ML-r²SCAN+rVV10 with HSE06 band edges gives GaP(110) on top of MgSe(100) a ΔE_v (GaP relative to MgSe) of 0.68 eV.
ML-r²SCAN+rVV10 with HSE06 band edges gives TeO2(101) on top of tetragonal BaTiO3(110) a ΔE_v (TeO2 relative to BaTiO3) of 0.20 eV.
ML-r²SCAN+rVV10 with HSE06 band edges gives F-43m GaSb(110) on Pnnm RuAs2(010) a ΔE_v (GaSb relative to RuAs2) of 0.80 eV.
ML-r²SCAN+rVV10 with HSE06 band edges predicts that I4/mmm BaO2(110) on I4/mmm Ca4Sb2O(001) has a ΔE_v (BaO2 relative to Ca4Sb2O) of -2.92 eV.
ML-r²SCAN+rVV10 with HSE06 band edges gives Pnma Sb2S3(100) on Cmc21 Si2N2O(110) a ΔE_v (Sb2S3 relative to Si2N2O) of 1.13 eV.
ML-r²SCAN+rVV10 with HSE06 band edges predicts that ZnO(11-20) on top of MgSe(100) has a ΔE_v (ZnO relative to MgSe) of -1.60 eV.
ML-r²SCAN+rVV10 with HSE06 band edges gives hexagonal CdS(11-20) on top of SrMg2N2(0001) a ΔE_v (CdS relative to SrMg2N2) of -0.98 eV.
ML-r²SCAN+rVV10 with HSE06 band edges predicts that AlGaAs2(112) [zincblende (110)] on top of SiC(110) [F-43m] has a ΔE_v (AlGaAs2 relative to SiC) of 0.97 eV.
ML-r²SCAN+rVV10 with HSE06 band edges gives ZrOS(100) on top of Y2MoO6(100) a ΔE_v (ZrOS relative to Y2MoO6) of 0.98 eV.
ML-r²SCAN+rVV10 with HSE06 band edges gives AlGaAs2(112) [zincblende (110)] on top of RbO(011), coincidence cell 2 a ΔE_v (AlGaAs2 relative to RbO) of -0.49 eV.
ML-r²SCAN+rVV10 with HSE06 band edges gives cubic PbTiO3(110) on top of cubic ZnS(110) a ΔE_v (PbTiO3 relative to ZnS) of -0.95 eV.
ML-r²SCAN+rVV10 with HSE06 band edges gives Sc2Se3(001) on top of As2Te3(201) a ΔE_v (Sc2Se3 relative to As2Te3) of -0.09 eV.